A machine-learned model estimated all of the following values to approximate the stated functional; they are not calculations or measurements. Some random noise has been added.

For a system consisting of a complex of Hf at an interstitial site and the F-on-S substitution at nearest-neighbour separation in MoS2 (P63/mmc), the surrogate HSE06 association energy (energy released on pairing, with all species neutral) is 1.3 eV.
Next is a defect pair in ZnS with H on the S sublattice next to the Br-on-S substitution (remark: all defects neutral), where surrogate HSE06 puts the binding energy at 1.7 eV.
Surrogate HSE06 predicts the binding energy (energy released when two neutral defects form a neutral pair) for a pair of adjacent defects in anatase TiO2 comprising an extra Li atom between lattice sites and an extra Nb atom between lattice sites to be 0.31 eV.
This section concerns the 1NN complex of interstitial Pt with Pd at an interstitial site in rutile TiO2, whose binding energy (drop in energy from two distant neutral defects to one neutral pair) in surrogate HSE06 is 0.1 eV.
For reference, the surrogate HSE06 neutral-state binding energy for the nearest-neighbour pair of one Al atom in an interstitial position and an interstitial Nb atom in zinc-blende ZnS is 2.58 eV.
The short answer is that the surrogate HSE06 neutral-pair binding energy (positive when the pair is more stable than its separate neutral parts) for Cu2O with a single Ni atom replacing Cu sitting right next to a single Al interstitial is 1.5 eV.
Evaluating the complex binding energy (sum of the two neutral formation energies minus that of the neutral pair) for the Si_O substitutional defect and a single W interstitial in adjacent positions in the Sc2O3 (Ia-3) lattice with surrogate HSE06 gives 4.2 eV.
Note that the surrogate HSE06 defect binding energy (pair and separate parts all uncharged, positive means bound) for a complex of an interstitial Mn atom and the Pd-on-Sn substitution at nearest-neighbour separation in SnO2 is 2.65 eV.
For the pair binding energy (energy of the isolated neutral defects minus that of the neutral pair) of a single Ni atom replacing La directly beside a single W atom replacing La in La2O3 (P-3m1), surrogate HSE06 yields about 1.4 eV.
What does surrogate HSE06 give for the pair binding energy (energy of the isolated neutral defects minus that of the neutral pair) of SnO (P4/nmm) with one Si atom in place of a host O atom sitting right next to Al occupying one Sn site? 0.06 eV.
If you need the neutral-pair binding energy for the P-on-O substitution paired with the Hf_Be substitutional defect at nearest-neighbour distance in wurtzite BeO, surrogate HSE06 gives 5.1 eV.
Evaluating the binding energy (separated minus paired, all defects neutral) for Bi on the O sublattice and one Cl atom in an interstitial position on neighbouring sites in bixbyite Y2O3 with surrogate HSE06 gives 1.7 eV.
Density functional theory with surrogate HSE06 puts the neutral binding energy (referenced to the two isolated neutral defects, positive if pairing is favoured) for the S vacancy with a single Te atom replacing S as its nearest neighbour in bulk 2H-MoS2 at about 0.49 eV.
The surrogate HSE06 prediction for the neutral-state binding energy of Sb at a site normally held by In in the first coordination shell of Sb at a site normally held by Ga in InGaZnO4 (P2/m) is -0.3 eV.
In the surrogate HSE06 description of a pair of adjacent defects in SnO (P4/nmm) comprising interstitial Au and a single H interstitial, the pair dissociation energy (energy needed to split the neutral pair into isolated neutral defects) is about 0.44 eV.
The surrogate HSE06 number for the binding energy (drop in energy from two distant neutral defects to one neutral pair) of a defect pair in BN (P63/mmc) with an extra W atom between lattice sites next to the Ba_B substitutional defect is about 5.6 eV.
Q: What is the surrogate HSE06 neutral-state binding energy for a single Zr vacancy in ZrSiO4 (I41/amd) after capturing the Li interstitial? A: 6.96 eV.
